Rough figures, taken from calculations and perturbed at random.

At the approximate PBE0 level, the transition level above valence band (-2/-3) for fluorine substituting for oxygen paired with zirconium substituting for aluminum in corundum (Al2O3) (remark: some electrons of F_O–Zr_Al(-3) may be the host's own) is 7.93 eV.
Here the transition level above valence band (0/-2) for Ti on Ga's site next to a vacancy of Ga in beta-Ga2O3 (C2/m) is given by approximate PBE0 as about 1.72 eV.
The table lists the approximate r²SCAN transition level above valence band (+3/+2) for fluorine substituting for carbon paired with phosphorus substituting for silicon in 4H-SiC as -0.24 eV.
The short answer is that the approximate HSE transition level above valence band (-1/-3) for zirconium substituting for lanthanum paired with an oxygen interstitial in A-type La2O3 (remark: the host may rearrange around Zr_La–O_i(-3)) is about 5.28 eV.
For a vacancy on the silicon sublattice in hafnon (HfSiO4) (remark: v_Si(-4) may not be converged; v_Si can rearrange into a lower defect), the transition level above valence band (-1/-4) expected from approximate r²SCAN is 2.3 eV.
Going by approximate r²SCAN, the transition level above valence band (+1/0) for silicon substituting for boron paired with silicon substituting for boron in cubic BAs should be about 1.38 eV.
Note that the approximate HSE transition level above valence band (+1/0) for aluminum substituting for hafnium paired with fluorine substituting for oxygen in monoclinic HfO2 is 0.6 eV.
In this work, the transition level above valence band (0/-1) for an oxygen divacancy in wurtzite BeO (P63mc) at the approximate r²SCAN level is 6.88 eV.
For hafnium substituting for aluminum paired with strontium substituting for lanthanum in rhombohedral AlLaO3, approximate PBE0 gives the transition level above valence band (+2/+1) as about 0.45 eV.
